A fitted model's guesses

[ML-r2SCAN] Ce1 Na3 S6 Sc2 (C2/m): predicted electronic band gap = 0.57 eV
[ML-PBEsol] Ag1 B4 Mo1 Ti2 (P-6m2): bulk modulus B0 = 216 GPa
[ML-r2SCAN] Sr7OBe2In6 (P4mm), (114) surface: γ_surf = 0.62 J/m²
[ML-r²SCAN+U] (110)-oriented As2 Mg1 O4 surface (P4_2/mbc): γ_surf = 0.41 J/m²
[ML-r2SCAN] amorphous Mo45Si23W32 (remark: a learned potential made the glass; the modulus is about 15% above a fully relaxed glass's): Young's modulus of elasticity = 211 GPa
[ML-GW (G₀W₀@r²SCAN)] Nb6 O11 Si3 (P-3m1): predicted electronic band gap = 1.21 eV
[ML-r²SCAN+rVV10] amorphous W0.78Ti0.18In0.04O2.76 (remark: a learned potential made the glass): Young's modulus of elasticity = 42.9 GPa
[ML-r2SCAN] B5 Fe7 Re4 Ta2 Y2 (P-6m2): bulk modulus B0 = 207 GPa
[ML-r²SCAN+rVV10] TiTe2/1L PtS2: work of separation without relaxation = 0.27 J/m²
[ML-r²SCAN+rVV10] amorphous Ge43La20Te37 (remark: a learned potential made the glass): Young's modulus of elasticity = 38.9 GPa
[ML-r2SCAN] amorphous In73Ga16Zn11 oxide (remark: a learned potential made the glass): dielectric constant κ (static) = 15.3
[ML-r²SCAN with hybrid band edges] film of amorphous In0.5Si0.5O1.5N0.17 on Si (remark: a learned potential made the glass; this method failed a lab check): conduction band offset (CBO, In0.5Si0.5O1.5N0.17 relative to Si) = -0.12 eV